Properties predicted by machine learning for materials that may not exist (not calculations)

ScCu4As2 (space group P42/mnm), (211) surface / an ML model of the study of adsorption in HSE06 (starting from r2SCAN's structures) / HSE06-calculated chlorine adsorption energy ΔE_Cl: -1.69 eV
ZnRhP (space group P-62m), (11-21) surface / ML-RPBE / DFT-RPBE adsorption energy E_ads of C: 3.27 eV
Hf8GaGe7As8 (space group Pmm2), (001) surface / ML-r2SCAN meta-GGA / r²SCAN adsorption energy of S: -0.66 eV
NiTi2V2N3 (space group P2_1/m), (001) surface plane / ML-RPBE / DFT-RPBE adsorption energy E_ads of O: 0.14 eV